Surrogate-model predictions

With ML-predicted r²SCAN+rVV10, we obtain for a film of P6$_{3}$/mcm Sc$_{5}$Ge$_{3}$(0001) on P6$_{3}$/mmc rhenium(0001) an interfacial work of separation of 3.5 J/m². With ML-predicted r²SCAN+rVV10, we obtain for a film of P6/mmm ThNi$_{2}$(10$\bar{1}$1) on Fm$\bar{3}$m dysprosium dihydride (110) an interfacial work of separation of 2 J/m². With ML-predicted r²SCAN+rVV10, we obtain for P4/nmm ZrSiS(001) on Pnma LaGaO3(100) (remark: this method failed a lab check: work of separation) an interfacial work of separation of 0.6 J/m². With ML-predicted r²SCAN+rVV10, we obtain for a film of Fd$\bar{3}$m LaRh$_{2}$(100) on P6$_{3}$/mmc hafnium(0001) an interfacial work of separation of 4.1 J/m². With ML-predicted r²SCAN+rVV10, we obtain for P-62m Pd2Si(10-10) on I41/a CaZnF4(101) (remark: this method failed a lab check: work of separation) an interfacial work of separation of 0.9 J/m². Calculations on a film of Fm$\bar{3}$m barium oxide (100) on Pa$\bar{3}$ ruthenium ditelluride (100) with ML-predicted r²SCAN+rVV10 yield an interfacial work of separation of 0.4 J/m². With ML-predicted r²SCAN+rVV10, we obtain for a film of Pm$\bar{3}$m Cu$_{3}$Au(111) on R$\bar{3}$m cadmium cyanamide (01$\bar{1}$2) (remark: this method failed a lab check: work of separation) an interfacial work of separation of 0.9 J/m². Calculations on a film of Pm$\bar{3}$m ScRh$_{3}$(100) on Pm$\bar{3}$m Pd$_{3}$Sn(110) with ML-predicted r²SCAN+rVV10 yield an interfacial work of separation of 3.4 J/m². Calculations on a film of Fd$\bar{3}$m bismuth iridate (110) on P4/nmm zirconium monosulfide (001) with ML-predicted r²SCAN+rVV10 yield an interfacial work of separation of 1.9 J/m². With ML-predicted r²SCAN+rVV10, we obtain for P6/mmm TaB2(0001) on Fm-3m NdSb(100) an interfacial work of separation of 2.4 J/m². Calculations on a film of P$\bar{3}$m1 magnesium antimonide (0001) on Fm$\bar{3}$m sodium chloride (110) with ML-predicted r²SCAN+rVV10 yield an interfacial work of separation of 0.6 J/m². Calculations on a film of Fm$\bar{3}$m holmium monotelluride (100) on Pm$\bar{3}$m scandium fluoride (110) with ML-predicted r²SCAN+rVV10 (remark: this method failed a lab check: work of separation) yield an interfacial work of separation of 0.8 J/m². With ML-predicted r²SCAN+rVV10, we obtain for Im-3m Fe(110) on P63/mmc MnSb(10-10) an interfacial work of separation of 2.9 J/m². Calculations on a film of P4/nmm lead fluorobromide (001) on I4/mcm Ba$_{3}$TiS$_{5}$(001) with ML-predicted r²SCAN+rVV10 yield an interfacial work of separation of 0.7 J/m². With ML-predicted r²SCAN+rVV10, we obtain for a film of Fd$\bar{3}$m dititanium carbide (111) on R$\bar{3}$m HgIn(01$\bar{1}$2) an interfacial work of separation of 2.9 J/m². Calculations on nickel monoaluminide (110) on top of Ca-terminated orthorhombic perovskite-type calcium titanate (010) with ML-predicted r²SCAN+rVV10 (remark: this method failed a lab check: a work of adhesion's change between two substrates) yield an interfacial work of separation of 1 J/m². With ML-predicted r²SCAN+rVV10, we obtain for a film of I4/mmm indium(110) on P6/mmm CoSn(20$\bar{2}$1) an interfacial work of separation of 1.8 J/m². Calculations on W(110) on TiSi2(010) (C54 structure) with ML-predicted r²SCAN+rVV10 (remark: this method has passed no lab check, and failed one on pairs that react) yield an interfacial work of separation of 4.4 J/m². Calculations on lanthanum(111) on top of aluminium diboride-type magnesium diboride (10$\bar{1}$1) with ML-predicted r²SCAN+rVV10 (remark: this method has passed no lab check, and failed one on pairs that react) yield an interfacial work of separation of 2.4 J/m². Calculations on Pm-3m ZrRu(110) on P42/mnm CrO2(101) with ML-predicted r²SCAN+rVV10 yield an interfacial work of separation of 3.8 J/m². Calculations on P213 PdGa(110) on C2/m Ni3Sn4(20-1) with ML-predicted r²SCAN+rVV10 yield an interfacial work of separation of 2.5 J/m². With ML-predicted r²SCAN+rVV10, we obtain for a film of Fm$\bar{3}$m lanthanum bismuthide (100) on R$\bar{3}$m NaScO$_{2}$(10$\bar{1}$4) (remark: this method failed a lab check: work of separation) an interfacial work of separation of 0.7 J/m². Calculations on a film of I4/mcm ditantalum silicide (101) on P6$_{3}$/mmc MgMoN$_{2}$(0001) with ML-predicted r²SCAN+rVV10 (remark: this method failed a lab check: work of separation) yield an interfacial work of separation of 1.9 J/m². Calculations on a film of P6/mmm zirconium diboride (0001) on 6H silicon carbide (0001)B with ML-predicted r²SCAN+rVV10 (remark: this method failed a lab check: work of separation) yield an interfacial work of separation of 6.2 J/m².